These calculated values have been blurred a little, so none is exact.

Within approximate r2SCAN meta-GGA, the association energy for N_{O}^{3+} + Ti_{Hf}^{0} ⇌ (N_{O}–Ti_{Hf})^{3+} (isolated defects minus complex) for a nitrogen–titanium defect pair (N_{O}–Ti_{Hf}) in HfO2 (Pca21) comes to about 1.34 eV.
Next is Li on Mg's site next to a vacancy of Mg in MgO (Fm-3m) (remark: the host may rearrange around Li_Mg–v_Mg(+1)), where approximate HSE06 hybrid DFT puts the association energy for Li_{Mg}^{0} + V_{Mg}^{+} ⇌ (Li_{Mg}–V_{Mg})^{+} (isolated defects minus complex) at about 1.32 eV.
For the association energy for Al_{Hf}^{0} + Si_{Hf}^{0} ⇌ (Al_{Hf}–Si_{Hf})^{0} (isolated defects minus complex) of an aluminum–silicon defect pair (Al_{Hf}–Si_{Hf}) in polar orthorhombic HfO2 (Pca21), approximate r2SCAN meta-GGA yields 1.23 eV.
Using approximate PBE0, we find that the association energy for Li_{Zn}^{-} + S_{O}^{0} ⇌ (Li_{Zn}–S_{O})^{-} (isolated defects minus complex) for a lithium–sulfur defect pair (Li_{Zn}–S_{O}) in wurtzite ZnO (remark: Li_Zn probably holds its hole too weakly here) is -0.28 eV.
Property: association energy for Fermi energy at the valence band edge (isolated defects minus complex); system: an aluminum–vacancy defect pair (Al_{Mg}–V_{O}) in MgO (Fm-3m); approximate HSE06 hybrid DFT value: about -0.9 eV.
In the case of an indium–beryllium defect pair (In_{Ga}–Be_{i}) in alpha-GaN, the association energy for In_{Ga}^{0} + Be_{i}^{2+} ⇌ (In_{Ga}–Be_{i})^{2+} (isolated defects minus complex) from approximate HSE06 hybrid DFT is about 0.35 eV.
The entry for a vacancy–hydrogen defect pair (V_{Ge}–H_{i}) in zinc-blende SiGe (long-range-ordered alloy) (remark: v_Ge–H_i(-1) can rearrange into a lower defect; v_Ge(-1) can rearrange into a lower defect) records the approximate HSE06 hybrid DFT association energy for Fermi energy at mid-gap (isolated defects minus complex) as 1.8 eV.
The entry for Al on La's site next to N on O's site in hexagonal La2O3 (P-3m1) (remark: the host may rearrange around N_O(+2)) records the approximate HSE06 hybrid DFT association energy for Al_{La}^{0} + N_{O}^{2+} ⇌ (Al_{La}–N_{O})^{2+} (isolated defects minus complex) as 1.03 eV.
Next is a fluorine–hafnium defect pair (F_{O}–Hf_{Y}) in cubic Y2O3, where approximate PBE0 puts the association energy for F_{O}^{-} + Hf_{Y}^{0} ⇌ (F_{O}–Hf_{Y})^{-} (isolated defects minus complex) at about 0.35 eV.
Note that the approximate HSE06 hybrid DFT association energy for Nb_{Hf}^{-} + S_{O}^{-} ⇌ (Nb_{Hf}–S_{O})^{2-} (isolated defects minus complex) for Nb on Hf's site next to S on O's site in monoclinic HfO2 (P21/c) (remark: some electrons of Nb_Hf–S_O(-2) may be the host's own; a level of Nb_Hf–S_O may be missing) is 0.52 eV.
